Estimates, from a fitted model

ML-estimated Poisson's ratio:
Y<sub>2</sub>SiB<sub>2</sub>O<sub>8</sub> 0.28
Hf<sub>2</sub>V<sub>8</sub>In<sub>9</sub>O (hafnium vanadium indium oxide) 0.24
Mn0.01Co0.99H2O2 0.26
CrOs3Pt7 0.31
PbC (lead carbide) 0.26
SnSi<sub>3</sub>Te<sub>4</sub> 0.27
SmFe5.6Ga6.4 0.27
La2SrIn2O7 0.30
Pd-Ir compound Pd<sub>0.25</sub>Ir<sub>0.75</sub> 0.28
CoNi<sub>2</sub>B (cobalt nickel boride) 0.32
Cr<sub>8</sub>Te<sub>3</sub> (chromium telluride) 0.29
Cmcm La2HoPS7 0.29
Hf0.9Zr0.1Ge1.97 0.24
Fe<sub>2</sub>NiB<sub>2</sub> (iron nickel boride) 0.28
Mo-Al compound Mo<sub>5</sub>Al<sub>3</sub> 0.27
Ni3.04Al0.88Te0.032Ta0.048 0.30
Pd<sub>2</sub>Pt<sub>9</sub>Sb<sub>2</sub>TiZn<sub>4</sub> 0.37
W<sub>0.97</sub>Mo<sub>0.03</sub>C<sub>1.007</sub> (tungsten molybdenum carbide) 0.19
thulium(III) telluride 0.24
La2NdNbO7 0.27
Cd<sub>0.05</sub>Ag<sub>0.95</sub>Cl (cadmium silver chloride) 0.42
La<sub>2.8</sub>Ho<sub>0.2</sub>NbO<sub>7</sub> (lanthanum holmium niobium oxide) 0.27
Sc2HoNbO7 0.28
cubic Li<sub>2</sub>AgSn<sub>0.95</sub>Ge<sub>0.05</sub> (lithium silver tin germanide) (No. 216) 0.29